{"compound": "orthorhombic Ca₂ZrO₄", "space_group": "Pbam", "system": "vacancy-mediated calcium self-diffusion, ion charge: 2, path: the easiest", "method": "ML-r2SCAN on a learned potential's paths", "diffusion barrier [eV]": 0.80}
{"compound": "cubic cadmium sulfide", "space_group": "F-43m", "system": "vacancy-mediated cadmium self-diffusion, ion charge: 2, path: the easiest", "method": "ML-r2SCAN+rVV10 on a learned potential's paths", "diffusion barrier [eV]": 0.88}
{"compound": "Zn8BiAs7", "space_group": "F-43m", "system": "Zn migration by the vacancy mechanism, charge: 3, path: the easiest", "method": "ML-r2SCAN on a learned potential's paths", "diffusion barrier [eV]": 1.05}
{"compound": "cubic Ag₃NiSi₈", "space_group": "Pm-3m", "system": "diffusion of interstitial silicon, path: the easiest", "method": "ML-r2SCAN on a learned potential's paths", "diffusion barrier [eV]": 0.52}
{"compound": "orthorhombic Ni₂MgIr₄Ge₄", "space_group": "Cmcm", "system": "vacancy-mediated nickel self-diffusion, path: the easiest", "method": "ML-r2SCAN on a learned potential's paths", "diffusion barrier [eV]": 1.72}
{"compound": "hexagonal Bi₃CuSiSe₇", "space_group": "P6₃", "system": "vacancy-mediated copper self-diffusion, ion charge: 1, path: the easiest", "method": "ML-HSE06 on a learned potential's paths", "diffusion barrier [eV]": 0.66}
{"compound": "hexagonal trivanadium tetrasulfide", "space_group": "P6₃/m", "system": "diffusion of interstitial sulfur, path: the easiest", "method": "ML-r2SCAN on a learned potential's paths", "diffusion barrier [eV]": 0.48}
{"compound": "trigonal Zr₂N", "space_group": "P-31m", "system": "vacancy-mediated nitrogen self-diffusion, path: the easiest", "method": "ML-r2SCAN on a learned potential's paths", "diffusion barrier [eV]": 2.71}
{"compound": "trigonal C₂₂H₂₀N₂O₃", "space_group": "P-3", "system": "diffusion of interstitial carbon, ion charge: 2, path: the easiest", "method": "ML-HSE06 on a learned potential's paths", "diffusion barrier [eV]": 0.88}
{"compound": "orthorhombic Sr₄Ge₅", "space_group": "Pbam", "system": "diffusion of interstitial strontium, path: the easiest", "method": "ML-r2SCAN on a learned potential's paths", "diffusion barrier [eV]": 0.49}
{"compound": "Ba2BTaO6", "space_group": "Fm-3m", "system": "Ba migration by the interstitial mechanism, charge: 2, path: the easiest", "method": "ML-r2SCAN on a learned potential's paths", "diffusion barrier [eV]": 0.54}
{"compound": "Zr2P3S", "space_group": "P4mm", "system": "Zr migration by the vacancy mechanism, path: the easiest", "method": "ML-r2SCAN on a learned potential's paths", "diffusion barrier [eV]": 2.34}